## Zr4InMo4 [#65]
ML-r2SCAN results
formation energy per atom: -0.09 eV per atom